Machine-learning estimates, not calculations

[ML-r2SCAN+rVV10] Mg2Sn (111) covered by YCu5 (11-21) (remark: this method failed a lab check: work of separation): work of separation per unit area = 1.7 J/m²
[ML-r2SCAN+rVV10] Ba2ZnBi2 (011) covered by CaZn2As2 (0001): work of separation per unit area = 0.8 J/m²
[ML-r2SCAN+rVV10] Ba2NF (0001) covered by hexagonal Si3N4 (0001): work of separation per unit area = 2 J/m²
[ML-r2SCAN+rVV10] Sr2PdO3 (001) covered by Ge4As2Te7 (0001): work of separation per unit area = 0.4 J/m²
[ML-r2SCAN+rVV10] InP (100) covered by TiAl3 (001) (remark: this method failed a lab check: work of separation): work of separation per unit area = 2.8 J/m²
[ML-r2SCAN+rVV10] LaMg3 (111) covered by LaZn (100): work of separation per unit area = 2.1 J/m²
[ML-r2SCAN+rVV10] Al(001) on O-ended PtCoO2(0001) (delafossite structure) (remark: this method has passed no lab check, and failed one on pairs that react): interface separation energy = 4.4 J/m²
[ML-r2SCAN+rVV10] R3m Sb2TeSe2(0001) on P63/mmc WS2(0001): work of separation per unit area = 0.3 J/m²
[ML-r2SCAN+rVV10] Th2N2Te (101) covered by TaTe2 (20-1) (remark: this method failed a lab check: work of separation): work of separation per unit area = 0.8 J/m²
[ML-r2SCAN+rVV10] Fm-3m Cu(111) on I4/m Nb4N5(001): work of separation per unit area = 1.8 J/m²
[ML-r2SCAN+rVV10] MoSi2 (101) covered by SrMg (110): work of separation per unit area = 2.1 J/m²
[ML-r2SCAN+rVV10] CoGa (111) covered by NbIr3 (110): work of separation per unit area = 4.6 J/m²
[ML-r2SCAN+rVV10] TeO3 (01-12) covered by DyH2 (110) (remark: this method failed a lab check: work of separation): work of separation per unit area = 5.1 J/m²
[ML-r2SCAN+rVV10] cubic La (110) covered by Pd (111): work of separation per unit area = 3.9 J/m²
[ML-r2SCAN+rVV10] Au (111)/V2C (111) (remark: this method has passed no lab check, and failed one on pairs that react): interface separation energy = 2.9 J/m²
[ML-r2SCAN+rVV10] Pt(111) on C(110) (diamond structure) (remark: this method failed its lab check): interface separation energy = 4.2 J/m²